Output of a DFT surrogate for possibly hypothetical materials (not calculations):

Crystal	Theory	Remark	Formation energy [eV per atom]
non-crystalline LuAsSb (atomic ratio Lu:As:Sb = 53:28:19)	ML-r2SCAN+rVV10	a learned potential made the glass	-1.08
non-crystalline In–Ga–Ge–O (21.2 at.% In, 14.5 at.% Ga, 3.5 at.% Ge and 60.7 at.% O)	ML-r2SCAN+rVV10	a learned potential made the glass	-1.86
non-crystalline In–Sn–Al–O (22.3 at.% In, 10.6 at.% Sn, 4.9 at.% Al and 62.1 at.% O)	ML-r2SCAN+rVV10	a learned potential made the glass	-1.95
non-crystalline Bi–Ba–O (23 at.% Bi, 21.2 at.% Ba and 55.8 at.% O)	ML-r2SCAN+rVV10	a learned potential made the glass	-2.00
non-crystalline Ta–La–Bi–Nb–O (17.5 at.% Ta, 7.1 at.% La, 6.5 at.% Bi, 1.3 at.% Nb and 67.5 at.% O)	ML-r2SCAN+rVV10	a learned potential made the glass	-2.95
amorphous Sb53Ge47 oxide	ML-r2SCAN+rVV10	a learned potential made the glass	-1.52
non-crystalline Hf–Nb–O (26.2 at.% Hf, 6.1 at.% Nb and 67.7 at.% O)	ML-r2SCAN+rVV10	a learned potential made the glass	-3.55
non-crystalline Zr–Ge–Hf–O (17.3 at.% Zr, 13.7 at.% Ge, 2.3 at.% Hf and 66.7 at.% O)	ML-r2SCAN+rVV10	a learned potential made the glass	-2.87
non-crystalline GeSiTeS (atomic ratio Ge:Si:Te:S = 22:3:28:47)	ML-r2SCAN+rVV10	a learned potential made the glass	-0.19
non-crystalline W–In–Te–O (18.5 at.% W, 5.3 at.% In, 4.2 at.% Te and 71.9 at.% O)	ML-r2SCAN+rVV10	a learned potential made the glass	-2.07
non-crystalline GeSiTeS (atomic ratio Ge:Si:Te:S = 13:8:43:36)	ML-r2SCAN+rVV10	a learned potential made the glass	-0.18
non-crystalline Zr–Bi–Nb–O (18.8 at.% Zr, 8.1 at.% Bi, 6.7 at.% Nb and 66.4 at.% O)	ML-r2SCAN+rVV10	a learned potential made the glass	-3.01